Predictions of a model fitted to DFT for real and hypothetical materials (not first-principles results):

According to ML-r2SCAN, IrIn in C2/m has an average linear thermal expansivity at T = 300 K of 9.7 10⁻⁶/K.

According to ML-r²SCAN, quasi-harmonic to first order, K2SrZn2O4 in C2/m has a r2SCAN-calculated average linear thermal expansivity at T = 300 K of 15.4 10⁻⁶/K.

At the ML-r²SCAN, quasi-harmonic to first order level, BeGeNa$_2$O$_4$ in I-4 shows a r2SCAN-calculated average linear thermal expansivity at T = 300 K of 11.6 10⁻⁶/K.

According to ML-r2SCAN, Rh$_5$ScY$_2$ in Cmcm has an average linear thermal expansivity at T = 300 K of 9.5 10⁻⁶/K.

According to ML-r²SCAN+rVV10, quasi-harmonic to first order, Dy4Se3S3 in Ima2 has a r2SCAN-calculated average linear thermal expansivity at T = 300 K of 9.4 10⁻⁶/K.

According to ML-r²SCAN, quasi-harmonic to first order, Ni15Cu4Ga in P4/mmm has a r2SCAN-calculated average linear thermal expansivity at T = 300 K of 12.1 10⁻⁶/K.

At the ML-r2SCAN level, Cs3PaS8 in I-42m shows an average linear thermal expansivity at T = 300 K of 24.1 10⁻⁶/K.

According to ML-r2SCAN, VPo in Cmcm has an average linear thermal expansivity at T = 300 K of 14.3 10⁻⁶/K.

At the ML-r2SCAN level, Ag$_6$Ir$_2$ScSn$_2$Zn$_2$ in Amm2 shows an average linear thermal expansivity at T = 300 K of 15.9 10⁻⁶/K.

According to ML-r²SCAN, quasi-harmonic to first order, K6Rb4Mn2H30Pt3 in Cm has a r2SCAN-calculated average linear thermal expansivity at T = 300 K of 29.6 10⁻⁶/K.

According to ML-r²SCAN+rVV10, quasi-harmonic to first order, CaLu$_3$N$_4$ in Pm-3m has a r2SCAN-calculated average linear thermal expansivity at T = 300 K of 8.7 10⁻⁶/K.

At the ML-r²SCAN, quasi-harmonic to first order level, ZrTi4Si3Au8C10 in I4mm shows a r2SCAN-calculated average linear thermal expansivity at T = 300 K of 8.0 10⁻⁶/K.

According to ML-r2SCAN, Fe$_2$Ga$_{10}$P$_{11}$Sb in P1 has an average linear thermal expansivity at T = 300 K of 6.1 10⁻⁶/K.

At the ML-r²SCAN+U level, CaAs4O9 in P4/n shows an average linear thermal expansivity at T = 300 K of 11.8 10⁻⁶/K.

At the ML-r2SCAN level, Sr3Ca9Fe2N10 in P-3 shows an average linear thermal expansivity at T = 300 K of 11.5 10⁻⁶/K.

At the ML-r2SCAN level, O$_9$Sc$_4$Sr$_3$ in R-3 shows an average linear thermal expansivity at T = 300 K of 9.5 10⁻⁶/K.

At the ML-r2SCAN level, CaO$_3$Sb in Pnma shows an average linear thermal expansivity at T = 300 K of 11.9 10⁻⁶/K.

At the ML-r2SCAN level, Nb3S4 in P63/m shows an average linear thermal expansivity at T = 300 K of 8.1 10⁻⁶/K.

According to ML-r²SCAN, quasi-harmonic to first order, PtSb$_2$Sm in P4/nmm has a r2SCAN-calculated average linear thermal expansivity at T = 300 K of 14.3 10⁻⁶/K.

At the ML-r2SCAN level, Eu$_3$Ni$_7$Pt$_2$Si$_6$ in P-3m1 shows an average linear thermal expansivity at T = 300 K of 11.1 10⁻⁶/K.

At the ML-r²SCAN, quasi-harmonic to first order level, Ba$_2$GeO$_6$Th in Fm-3m shows a r2SCAN-calculated average linear thermal expansivity at T = 300 K of 8.9 10⁻⁶/K.

At the ML-r2SCAN level, VFe6Si5 in Immm shows an average linear thermal expansivity at T = 300 K of 7.6 10⁻⁶/K.

According to ML-r²SCAN, quasi-harmonic to first order, AlHf$_3$N$_2$ in P6$_3$/mmc has a r2SCAN-calculated average linear thermal expansivity at T = 300 K of 7.1 10⁻⁶/K.

At the ML-r²SCAN, quasi-harmonic to first order level, PaW$_3$ in Immm shows a r2SCAN-calculated average linear thermal expansivity at T = 300 K of 5.1 10⁻⁶/K.

According to ML-r²SCAN, quasi-harmonic to first order, V3PtC2 in P63/mmc has a r2SCAN-calculated average linear thermal expansivity at T = 300 K of 7.3 10⁻⁶/K.

At the ML-r2SCAN level, BeP$_2$Zn in Pca2$_1$ shows an average linear thermal expansivity at T = 300 K of 9.8 10⁻⁶/K.

At the ML-r2SCAN level, AsPSiZn in I2$_1$2$_1$2$_1$ shows an average linear thermal expansivity at T = 300 K of 5.9 10⁻⁶/K.

At the ML-r²SCAN, quasi-harmonic to first order level, CrNTa in P4/nmm shows a r2SCAN-calculated average linear thermal expansivity at T = 300 K of 5.5 10⁻⁶/K.

At the ML-r²SCAN+rVV10, quasi-harmonic to first order level, CdSe$_2$Zn in Pna2$_1$ shows a r2SCAN-calculated average linear thermal expansivity at T = 300 K of 5.8 10⁻⁶/K.

At the ML-r²SCAN, quasi-harmonic to first order level, Nd$_2$Ni$_{12}$P$_7$ in P-6 shows a r2SCAN-calculated average linear thermal expansivity at T = 300 K of 12.7 10⁻⁶/K.

At the ML-r²SCAN, quasi-harmonic to first order level, Tl28In4Ge3Bi21 in Fmmm shows a r2SCAN-calculated average linear thermal expansivity at T = 300 K of 24.0 10⁻⁶/K.

According to ML-r²SCAN, quasi-harmonic to first order, MnPd$_8$V$_2$ in C2/m has a r2SCAN-calculated average linear thermal expansivity at T = 300 K of 12.5 10⁻⁶/K.